crystal, symmetry, system, method, E_vac − E_CBM [eV]
In3SbS6, P21/m, "(100) surface, from the bulk band edges", ML-DFT-HSE06, 4.4